crystal & functional & remark & DC dielectric constant \\
\hline
glassy Ba$_{0.49}$Zn$_{0.37}$Si$_{0.14}$O$_{1.14}$ & ML-r²SCAN & a learned potential made the glass & 14 \\
amorphous Ge50Te22Se28 & ML-r²SCAN & a learned potential made the glass & 26 \\
glassy In$_{0.05}$Ge$_{0.07}$Sb$_{0.28}$Se$_{0.6}$ & ML-r²SCAN & a learned potential made the glass & 23 \\
glassy YHfO$_{x}$N$_{y}$ (Y:Hf = 58:42, O:N = 71:29) & ML-r²SCAN & a learned potential made the glass & 21 \\
amorphous Ge81Ba15La4 oxide & ML-r²SCAN & a learned potential made the glass & 9 \\
glassy Lu$_{0.6}$Y$_{0.22}$Si$_{0.14}$B$_{0.04}$O$_{1.57}$ & ML-r²SCAN & a learned potential made the glass & 14 \\
glassy Si$_{0.58}$B$_{0.34}$K$_{0.08}$O$_{1.71}$ & ML-r²SCAN & a learned potential made the glass & 4.2 \\
amorphous 54Bi$_2$O$_3$-22.2SiO$_2$-19GeO$_2$-4.8B$_2$O$_3$ (mol%) & ML-r²SCAN & a learned potential made the glass & 20 \\
glassy Ti$_{0.45}$Zr$_{0.42}$Ge$_{0.13}$O$_{2}$ & ML-r²SCAN & a learned potential made the glass & 23 \\
amorphous Ge22S52Se26 & ML-r²SCAN & a learned potential made the glass & 6.0 \\
amorphous Si47Al47B6 oxide & ML-r²SCAN & a learned potential made the glass & 5.5 \\
glassy Zn$_{0.4}$Si$_{0.25}$W$_{0.2}$Ga$_{0.15}$O$_{1.725}$ & ML-r²SCAN & a learned potential made the glass & 9 \\